# Properties predicted by machine learning for known or invented materials (not calculations)

1. gallium strontium oxynitride glass (Sr/(Ga+Sr) = 0.37, N/(N+O) = 0.34): ML-r2SCAN meta-GGA (remark: a learned potential made the glass) energy of formation -1.94 eV per atom
2. aluminum silicon oxynitride glass (Si/(Al+Si) = 0.45, N/(N+O) = 0.4): ML-r2SCAN meta-GGA (remark: a learned potential made the glass) energy of formation -2.21 eV per atom
3. tantalum silicon niobium oxynitride glass (Si/(Ta+Si+Nb) = 0.43, Nb/(Ta+Si+Nb) = 0.08, N/(N+O) = 0.22): ML-r2SCAN meta-GGA (remark: a learned potential made the glass) energy of formation -2.42 eV per atom
4. amorphous Si82Hf18 oxide: ML-r2SCAN meta-GGA (remark: a learned potential made the glass) energy of formation -2.97 eV per atom
5. S₀.₅₆Ge₀.₃₅As₀.₀₉ glass: ML-r2SCAN+D3 (remark: a learned potential made the glass) energy of formation -0.21 eV per atom
6. silicon aluminum oxynitride glass (Al/(Si+Al) = 0.24, N/(N+O) = 0.13): ML-r2SCAN meta-GGA (remark: a learned potential made the glass) energy of formation -2.65 eV per atom
7. Ga₀.₄₉Ti₀.₃₂La₀.₁₉O₁.₆₆ glass: ML-r2SCAN meta-GGA (remark: a learned potential made the glass) energy of formation -2.83 eV per atom
8. silicon aluminum scandium oxynitride glass (Al/(Si+Al+Sc) = 0.26, Sc/(Si+Al+Sc) = 0.05, N/(N+O) = 0.33): ML-r2SCAN meta-GGA (remark: a learned potential made the glass) energy of formation -2.30 eV per atom